SrNd3VAu2 (I4/mmm) | ML-DFT (r2SCAN) | imaginary part of the interband dielectric function at 5 eV 5.47